Estimates for ideal, clean interfaces

Compound	Method	Remark	Work of separation [J/m²]
P-421c Pd4S(110) on Fm-3m NiO(100)	surrogate r2SCAN+rVV10	this method failed a lab check: work of separation	1.67
cubic CdS(111)A on top of cubic Na$_{2}$Se(111)	surrogate r2SCAN+rVV10	-	0.67
cubic KHgF$_{3}$(110) on top of cubic C(111)	surrogate r2SCAN+rVV10	-	2.23
fcc Pd(111) on top of rhombohedral In$_{6}$WO$_{12}$(0001)	surrogate r2SCAN+rVV10	this method failed a lab check: work of separation	1.26
Na(110)/ZrO2-ended BaZrO$_{3}$(001) interface	surrogate r2SCAN+rVV10	this method failed a lab check: a work of adhesion's change between two substrates	0.69
NiAs-type RhTe(10$\bar{1}$0) on top of tetragonal LaCuOSe(100)	surrogate r2SCAN+rVV10	this method failed a lab check: work of separation	0.6
monoclinic TaSb$_{2}$(001) on top of C15 YNi$_{2}$(100)	surrogate r2SCAN+rVV10	-	2.98
hexagonal AlN(10$\bar{1}$0) on top of orthorhombic KO(111)	surrogate r2SCAN+rVV10	-	0.67
Cmce CoGe2(110) on Fd-3m ZrMo2(111)	surrogate r2SCAN+rVV10	-	4.64
Ir(001)/WO$_{2}$(100) interface	surrogate r2SCAN+rVV10	this method has passed no lab check, and failed one on pairs that react	2.47
I-42d CuInSe2(110) on P-4m2 AlInAs2(100) [zincblende (110)]	surrogate r2SCAN+rVV10	-	1.44
hexagonal MgB$_{2}$(10$\bar{1}$0) on top of hexagonal TaS$_{2}$(0001)	surrogate r2SCAN+rVV10	-	1.8
NiAl(110)/SrMoO$_{4}$(112) interface	surrogate r2SCAN+rVV10	this method failed a lab check: a work of adhesion's change between two substrates	0.76
cubic NiAl(110) on top of β′-TaRu(111)	surrogate r2SCAN+rVV10	-	4.19
β-PbF$_{2}$(110) on top of cubic Cs$_{2}$PbCl$_{6}$(110)	surrogate r2SCAN+rVV10	-	0.18
cubic LaSn$_{3}$(100) on top of tetragonal InBi(001)	surrogate r2SCAN+rVV10	-	0.95